Machine-learning estimates, not calculations

Calculations on P63/mcm Sc5Si3(0001) on P-3m1 CaZn2P2(0001) with estimated r2SCAN+rVV10 (remark: this method failed a lab check: work of separation) yield an ideal work of separation (W<sub>sep</sub>) of 1.98 J/m^2.